Rough figures, taken from calculations and perturbed at random

Calculations on H at an interstitial site with B at a site normally held by C as its nearest neighbour in 4H-SiC in P63mc with approximate HSE06 yield a defect-pair binding energy for B_C(-1) + H_i(-1) → B_C–H_i(-2) of -0.61 eV.
With approximate HSE06, we obtain for one F atom in an interstitial position paired with one F atom in an interstitial position at nearest-neighbour distance in wurtzite GaN in P63mc (remark: F_i can rearrange into a lower defect) an energy released by the reaction F_i(-1) + F_i(0) → F_i–F_i(-1) of 1.72 eV.
Calculations on a complex of N on the O site and Si at a Hf site in monoclinic HfO2 with approximate HSE06 (remark: the host may rearrange around N_O(+3)) yield an energy released by the reaction N_O(+3) + Si_Hf(0) → N_O–Si_Hf(+3) of 2.8 eV.
With approximate HSE06, we obtain for interstitial H next to interstitial H in monoclinic ZrO2 a binding energy (positive if they attract) (H_i(+1) + H_i(+1) → H_i–H_i(+2)) of 0.02 eV.